LiNiVO4 (Cc), neutral V vacancy, V-rich
functional: ML-r²SCAN
formation energy: 11.48 eV

rhombohedral CdSnO$_{3}$ (R-3), neutral Cd vacancy (VCd), Cd-rich
functional: ML-r²SCAN
formation energy: 6.37 eV

trigonal GeW$_{2}$Se$_{4}$S (P3m1), neutral S vacancy (VS), S-rich
functional: ML-r2SCAN+rVV10
formation energy: 3.41 eV

rhombohedral Ti$_{26}$Ta$_{3}$Y$_{3}$N$_{32}$ (R32), neutral N vacancy (VN), N-rich
functional: ML-r²SCAN
formation energy: 1.84 eV

hexagonal Ti$_{2}$V$_{3}$Si (P6$_{3}$/mmc), neutral vanadium vacancy (Vac$_{\mathrm{V}}$), V-rich
functional: ML-r²SCAN
formation energy: 2.16 eV

hexagonal Al$_{5}$C$_{3}$N (P6$_{3}$/mmc), neutral Al vacancy (VAl), Al-rich
functional: ML-r²SCAN
formation energy: 4.49 eV

rhombohedral Nd$_{6}$SbO$_{12}$ (R-3), neutral O vacancy (VO), O-rich
functional: ML-r²SCAN
formation energy: -0.17 eV

tetragonal TiV$_{5}$Au$_{2}$ (P-4m2), neutral Au vacancy (Vac$_{\mathrm{Au}}$), Au-rich
functional: ML-r²SCAN
formation energy: 3.60 eV